Estimates for ideal, clean interfaces

Compound; Functional; Work of separation [J/m²]
orthorhombic BaBr2(001) on SiO2(101) (I-42d); ML-predicted r²SCAN+rVV10; 1.06
hexagonal TiB2(10-11) on cubic RuAl(111); ML-predicted r²SCAN+rVV10; 4.41